Estimates for ideal, clean interfaces

1. P3̄m1 Ta₂C(0001) deposited on Im3̄m K(100): estimated r2SCAN+rVV10 work of separation 1 J m-2
2. Pnma CoB(001) deposited on I4/mcm Zr₂Ni(110): estimated r2SCAN+rVV10 work of separation 5.1 J m-2
3. Fm-3m Ir(100) on P21/c ZrO2(11-1): estimated r2SCAN+rVV10 (remark: this method failed a lab check: work of separation) work of separation 1.6 J m-2
4. R3̄m NaHoS₂(101̄4) deposited on P3̄m1 Sm₂O₂Se(011̄1): estimated r2SCAN+rVV10 work of separation 0.9 J m-2
5. Fm3̄m La(111) deposited on P6₃/mmc Pr(0001): estimated r2SCAN+rVV10 work of separation 1.9 J m-2
6. Cmcm SnSe(010) deposited on P3₁21 Te(101̄0): estimated r2SCAN+rVV10 work of separation 0.4 J m-2
7. I4/mmm TiAl₃(101) deposited on Pm3̄m LiTl(110): estimated r2SCAN+rVV10 work of separation 1.9 J m-2
8. P6₃/mmc RhTe(101̄1) deposited on I4₁/amd Mo₂N(101): estimated r2SCAN+rVV10 work of separation 3.8 J m-2
9. Fm-3m GeTe(110) on Pbcn Rh2O3(001): estimated r2SCAN+rVV10 work of separation 1.4 J m-2
10. Pm3̄m Na₃OCl(100) deposited on P4̄m2 InGaSb₂(001) [zincblende (100)]: estimated r2SCAN+rVV10 work of separation 1.2 J m-2
11. Pm3̄m Sc₃InN(110) deposited on I4/mmm MoSi₂(001): estimated r2SCAN+rVV10 work of separation 2.8 J m-2
12. I4₁md NbP(001) deposited on Cmcm NbB(010): estimated r2SCAN+rVV10 work of separation 4.1 J m-2
13. Pm3̄m LiTl(110) deposited on P3̄m1 CaMg₂Sb₂(101̄1): estimated r2SCAN+rVV10 (remark: this method failed a lab check: work of separation) work of separation 0.7 J m-2
14. R32 Ni3S2(01-12) on Pm-3m FeCo(110): estimated r2SCAN+rVV10 work of separation 3.2 J m-2
15. Fm-3m LaH2(111) on Pbcn W2C(101): estimated r2SCAN+rVV10 work of separation 2.8 J m-2
16. Ir(001) on PbWO4(101) (scheelite structure): estimated r2SCAN+rVV10 (remark: this method failed a lab check: a work of adhesion's change between two substrates) work of separation 0.9 J m-2